Estimated by a model fitted to DFT

| Compound | Case | Theory | Remark | Ε(0/-1) above the valence band maximum [eV] |
|---|---|---|---|---|
| monoclinic HfO2 | single Al atom replacing Hf in the first coordination shell of an empty Hf lattice site | ML-predicted HSE06 | shallow levels aren't counted | 1.23 |